ML-r2SCAN with HSE06 band edges gives Mg on Sm's site in SmOF (R-3m) (in the growth that favours it most) (remark: further charges may be stable) a formation energy with the Fermi level at midgap of 0.80 eV.
ML-r2SCAN with HSE06 band edges gives the hydrogen interstitial in BaZrO3 (R3m, No. 160) (in the growth that favours it most) (remark: further charges may be stable) a formation energy with the Fermi level at midgap of 0.95 eV.
an ML model of the study of a defect (r2SCAN, against HSE06's band edges) gives silver on the indium site in InAl3N4 (Cm, No. 8) (remark: further charges may be stable) a mid-gap defect formation energy in the most favourable chemical-potential limit of 4.22 eV.
ML-r2SCAN with HSE06 band edges predicts that aluminum on the beryllium site in Be2GeZrAs4 (I-4, No. 82) (in the growth that favours it most) (remark: further charges may be stable) has a formation energy with the Fermi level at midgap of 0.29 eV.
ML-r2SCAN with HSE06 band edges predicts that titanium on the niobium site in NbO(AsO4) (P4/n, No. 85) (in the growth that favours it most) (remark: further charges may be stable) has a formation energy with the Fermi level at midgap of 0.50 eV.
ML-r2SCAN with HSE06 band edges gives the tellurium self-interstitial in Ba3SeTe2 (P-3m1, No. 164) (in the growth that favours it most) (remark: further charges may be stable) a formation energy with the Fermi level at midgap of 1.70 eV.
ML-r2SCAN with HSE06 band edges predicts that a strontium-site vacancy in Sr2ZnN2 (I4/mmm, No. 139) (in the growth that favours it most) (remark: further charges may be stable) has a formation energy with the Fermi level at midgap of 4.09 eV.
ML-r2SCAN with HSE06 band edges gives calcium on the neodymium site in beta-RbNdMo2O8 (in the growth that favours it most) (remark: further charges may be stable) a formation energy with the Fermi level at midgap of 0.59 eV.
ML-r2SCAN with HSE06 band edges gives nitrogen on the tellurium site in RuSbTe (P21/c, No. 14) (in the growth that favours it most) (remark: further charges may be stable) a formation energy with the Fermi level at midgap of 4.35 eV.
ML-r2SCAN+rVV10 with HSE06 band edges gives F on Se's site in Mg2Cd2Te3Se (C2) (in the growth that favours it most) (remark: further charges may be stable) a formation energy with the Fermi level at midgap of 1.47 eV.
ML-r2SCAN with HSE06 band edges gives Al on Zn's site in ZnSc2O4 (Fd-3m) (in the growth that favours it most) (remark: further charges may be stable) a formation energy with the Fermi level at midgap of -0.27 eV.
an ML model of the study of a defect (r2SCAN+rVV10, against HSE06's band edges, with one trapped carrier's self-interaction removed) predicts that arsenic on the silicon site in SiS2 (C2, No. 5) (remark: further charges may be stable) has a mid-gap defect formation energy in the most favourable chemical-potential limit of 1.25 eV.
ML-r2SCAN with HSE06 band edges predicts that antisite tellurium on the selenium sublattice in Zn5SeTe4 (I-4m2, No. 119) (in the growth that favours it most) (remark: further charges may be stable) has a formation energy with the Fermi level at midgap of -0.06 eV.
ML-r2SCAN with HSE06 band edges predicts that the selenium self-interstitial in Si2Se3 (Pnma, No. 62) (in the growth that favours it most) (remark: further charges may be stable) has a formation energy with the Fermi level at midgap of 1.54 eV.
ML-r2SCAN with HSE06 band edges gives Ge vacancy in CdGeP2 (I-42d) (in the growth that favours it most) (remark: further charges may be stable) a formation energy with the Fermi level at midgap of 1.63 eV.
an ML model of the study of a defect (r2SCAN+rVV10, against HSE06's band edges) gives nitrogen on the oxygen site in PbZr3Sn4O12 (Pc, No. 7) (remark: further charges may be stable) a mid-gap defect formation energy in the most favourable chemical-potential limit of 2.02 eV.
ML-r2SCAN with HSE06 band edges predicts that arsenic on the antimony site in YPtSb (F-43m, No. 216) (in the growth that favours it most) (remark: further charges may be stable) has a formation energy with the Fermi level at midgap of 0.38 eV.
an ML model of the study of a defect (r2SCAN+rVV10, against HSE06's band edges) predicts that the platinum interstitial in Pb2SbI (R-3m, No. 166) (remark: further charges may be stable) has a mid-gap defect formation energy in the most favourable chemical-potential limit of 1.53 eV.
an ML model of the study of a defect (r2SCAN+rVV10, against HSE06's band edges, with one trapped carrier's self-interaction removed) predicts that interstitial H in CuSnI3 (R-3) (remark: further charges may be stable) has a mid-gap defect formation energy in the most favourable chemical-potential limit of 1.29 eV.
ML-r2SCAN with HSE06 band edges gives antisite holmium on the silver sublattice in HoAgSe2 (P212121, No. 19) (in the growth that favours it most) (remark: further charges may be stable) a formation energy with the Fermi level at midgap of 2.17 eV.
an ML model of the study of a defect (r2SCAN, against HSE06's band edges, with one trapped carrier's self-interaction removed) gives Ti on V's site in BiVO4 (I41/amd) (remark: further charges may be stable) a mid-gap defect formation energy in the most favourable chemical-potential limit of 0.51 eV.
an ML model of the study of a defect (r2SCAN, against HSE06's band edges) predicts that the gold interstitial in SrLaAlS4 (P21/m, No. 11) (remark: further charges may be stable) has a mid-gap defect formation energy in the most favourable chemical-potential limit of 1.17 eV.
an ML model of the study of a defect (r2SCAN, against HSE06's band edges) predicts that hydrogen on the oxygen site in CaRuO3 (Pnma, No. 62) (remark: further charges may be stable) has a mid-gap defect formation energy in the most favourable chemical-potential limit of 1.24 eV.
ML-r2SCAN with HSE06 band edges predicts that Br on Se's site in ZnRh2Se4 (Fd-3m) (in the growth that favours it most) (remark: further charges may be stable) has a formation energy with the Fermi level at midgap of 0.85 eV.